Crystal & Symmetry & Functional & Remark & Result \\
\hline
NaCd₂O₃ & P-1, #2 & ML-r2SCAN & - & static ε_r 13 \\
Pt₄CoMo₅ & P4/mmm, #123 & ML-r2SCAN & - & plasma energy 5.2 eV \\
Pm-3m RbMnF₃ (100)/P-4m2 AlInP₂ (001) [zincblende (100)] stack & - & ML-r2SCAN+rVV10 & this method failed a lab check & ideal work of separation (W_sep) 0.9 J/m^2 \\
monolayer GaTe in contact with Ta (111) & - & ML-r2SCAN+rVV10 & - & unrelaxed work of separation W_sep 4.3 J/m^2 \\